Approximate values from a learned model for materials that may not exist.

- Hf₀.₅₅Si₀.₄₂Zr₀.₀₃O₂ glass: ML-r²SCAN (remark: a learned potential made the glass) static dielectric constant 10.8
- monoclinic Cu1 Pd4 Ta1 (C2/m): ML-r²SCAN formation energy -0.32 eV per atom